Surrogate-model predictions

We ran estimated r2SCAN+rVV10 on the YCuS2 (100) (Pnma)/gadolinium indate (10-10) (P63cm) interface and found that its work of separation per unit area is 1.27 J/m2.

We ran estimated r2SCAN+rVV10 on the nickel monoboride (010) (Cmcm)/ytterbium (100) (Fm-3m) interface and found that its work of separation per unit area is 2.6 J/m2.

When Pm-3m RuAl(110) on Fm-3m NdSe(100) is calculated with estimated r2SCAN+rVV10, the work of separation per unit area is 2.37 J/m2.

We ran estimated r2SCAN+rVV10 on Cmcm HfSi2(010) on Im-3m Li(111) and found that its work of separation per unit area is 2.41 J/m2.

When the niobium (100) (Im-3m)/indium disilicate (110) (C2/m) interface is calculated with estimated r2SCAN+rVV10 (remark: this method failed a lab check: work of separation), the work of separation per unit area is 2.87 J/m2.

When the Co2MnSi (211) (Fm-3m)/K2MgH4 (001) (I4/mmm) interface is calculated with estimated r2SCAN+rVV10 (remark: this method failed a lab check: work of separation), the work of separation per unit area is 0.93 J/m2.

When the dihafnium silicide (101) (I4/mcm)/rhodium (111) (Fm-3m) interface is calculated with estimated r2SCAN+rVV10, the work of separation per unit area is 4.99 J/m2.

We ran estimated r2SCAN+rVV10 on the rubidium fluoride (100) (Fm-3m)/cadmium telluride (110) (F-43m) interface and found that its work of separation per unit area is 0.26 J/m2.

We ran estimated r2SCAN+rVV10 on Pm-3m TmTl(111) on P-3m1 MgO2H2(0001) (remark: this method failed a lab check: work of separation) and found that its work of separation per unit area is 1.02 J/m2.

When the copper selenophosphate (010) (Pmn21)/bismuth vanadate (110) (C2/c) interface is calculated with estimated r2SCAN+rVV10, the work of separation per unit area is 0.34 J/m2.

We ran estimated r2SCAN+rVV10 on the AuZn (110) (Pm-3m)/cobalt distannide (100) (I4/mcm) interface and found that its work of separation per unit area is 1.66 J/m2.

We ran estimated r2SCAN+rVV10 on the Ti6O (10-10) (P-31c)/FeAl6 (111) (Cmcm) interface and found that its work of separation per unit area is 3.79 J/m2.

We ran estimated r2SCAN+rVV10 on Pd-ended PdCoO2 (0001) covered by aluminum (001) (remark: this method has passed no lab check, and failed one on pairs that react) and found that its interface separation energy is 5.42 J/m2.

We ran estimated r2SCAN+rVV10 on the Cu3Al (100) (Pmmn)/gadolinium tantalate (11-1) (P2/c) interface (remark: this method failed a lab check: work of separation) and found that its work of separation per unit area is 0.81 J/m2.

We ran estimated r2SCAN+rVV10 on the tantalum nitride (100) (Fm-3m)/CaPtO3 (011) (Cmcm) interface (remark: this method failed a lab check: work of separation) and found that its work of separation per unit area is 3.46 J/m2.

We ran estimated r2SCAN+rVV10 on Fm-3m Au(100) on P-4m2 InGaSb2(001) [zincblende (100)] (remark: this method failed a lab check: work of separation) and found that its work of separation per unit area is 1.45 J/m2.